At the ML-r2SCAN meta-GGA level, Nb in Ir at 500 K shows a segregation free energy at grain boundaries (ΔF_seg) of -0.35 eV.
At the ML-r2SCAN meta-GGA level, Sb dissolved in Co at 900 K shows a segregation free energy at grain boundaries (ΔF_seg) of -0.66 eV.
According to ML-r2SCAN meta-GGA, Zr dissolved in Pt at 900 K has a segregation free energy at grain boundaries (ΔF_seg) of -0.14 eV.
According to ML-r2SCAN meta-GGA, Cd dissolved in Cu at 500 K has a segregation free energy at grain boundaries (ΔF_seg) of -0.51 eV.
At the ML-r2SCAN meta-GGA level, Ge dissolved in Cu at 800 K shows a segregation free energy at grain boundaries (ΔF_seg) of -0.38 eV.
According to ML-r2SCAN meta-GGA, F dissolved in Au at 400 K has a segregation free energy at grain boundaries (ΔF_seg) of -0.50 eV.
According to ML-r2SCAN meta-GGA, Zn dissolved in Rh at 800 K has a segregation free energy at grain boundaries (ΔF_seg) of -0.24 eV.
At the ML-r2SCAN meta-GGA level, Cr in Au at 600 K shows a segregation free energy at grain boundaries (ΔF_seg) of -0.10 eV.
According to ML-r2SCAN meta-GGA, Tl dissolved in Ta at 600 K has a segregation free energy at grain boundaries (ΔF_seg) of -0.53 eV.
According to ML-r2SCAN meta-GGA, Zr dissolved in Ir at 700 K has a segregation free energy at grain boundaries (ΔF_seg) of -0.75 eV.
At the ML-r2SCAN meta-GGA level, F dissolved in Cu at 850 K shows a segregation free energy at grain boundaries (ΔF_seg) of -0.90 eV.
At the ML-r2SCAN meta-GGA level, Re dissolved in Pd at 400 K shows a segregation free energy at grain boundaries (ΔF_seg) of -0.19 eV.
At the ML-r2SCAN meta-GGA level, Mg dissolved in Mo at 550 K shows a segregation free energy at grain boundaries (ΔF_seg) of -0.53 eV.
At the ML-r2SCAN meta-GGA level, Sb in Pd at 550 K shows a segregation free energy at grain boundaries (ΔF_seg) of -0.37 eV.
At the ML-r2SCAN meta-GGA level, Pd in Al at 750 K shows a segregation free energy at grain boundaries (ΔF_seg) of -0.37 eV.
At the ML-r2SCAN meta-GGA level, Ca in Cu at 800 K shows a segregation free energy at grain boundaries (ΔF_seg) of -1.33 eV.
According to ML-r2SCAN meta-GGA, Mn dissolved in Ag at 750 K has a segregation free energy at grain boundaries (ΔF_seg) of -0.01 eV.
At the ML-r2SCAN meta-GGA level, Bi dissolved in Pd at 450 K shows a segregation free energy at grain boundaries (ΔF_seg) of -0.44 eV.
According to ML-r2SCAN meta-GGA, Sn dissolved in Ti at 650 K has a segregation free energy at grain boundaries (ΔF_seg) of -0.23 eV.
At the ML-r2SCAN meta-GGA level, O dissolved in Ti at 450 K shows a segregation free energy at grain boundaries (ΔF_seg) of -0.12 eV.
At the ML-r2SCAN meta-GGA level, Br dissolved in Ti at 450 K shows a segregation free energy at grain boundaries (ΔF_seg) of -0.56 eV.
According to ML-r2SCAN meta-GGA, Ti dissolved in Mo at 400 K has a segregation free energy at grain boundaries (ΔF_seg) of -0.15 eV.
According to ML-r2SCAN meta-GGA, Sr in Mo at 550 K has a segregation free energy at grain boundaries (ΔF_seg) of -2.24 eV.
According to ML-r2SCAN meta-GGA, C dissolved in Ni at 550 K has a segregation free energy at grain boundaries (ΔF_seg) of -0.82 eV.
According to ML-r2SCAN meta-GGA, La in Co at 800 K has a segregation free energy at grain boundaries (ΔF_seg) of -1.97 eV.
According to ML-r2SCAN meta-GGA, Cd dissolved in Cu at 900 K has a segregation free energy at grain boundaries (ΔF_seg) of -0.49 eV.
At the ML-r2SCAN meta-GGA level, In dissolved in Au at 700 K shows a segregation free energy at grain boundaries (ΔF_seg) of -0.24 eV.
At the ML-r2SCAN meta-GGA level, Y in Ta at 700 K shows a segregation free energy at grain boundaries (ΔF_seg) of -0.94 eV.
At the ML-r2SCAN meta-GGA level, Sc dissolved in Cu at 550 K shows a segregation free energy at grain boundaries (ΔF_seg) of -0.83 eV.
At the ML-r2SCAN meta-GGA level, Ba in Ag at 550 K shows a segregation free energy at grain boundaries (ΔF_seg) of -1.38 eV.
At the ML-r2SCAN meta-GGA level, B dissolved in Rh at 500 K shows a segregation free energy at grain boundaries (ΔF_seg) of -1.21 eV.
According to ML-r2SCAN meta-GGA, Zr dissolved in Ru at 800 K has a segregation free energy at grain boundaries (ΔF_seg) of -0.61 eV.